crystal & symmetry & case & theory & remark & (+/0) defect level above the top of the valence band [eV] \\
\hline
CuInZrSe$_3$ & No. 63 & cobalt atom occupying a selenium lattice site & ML-HSE & further charges may be stable & 0.36 \\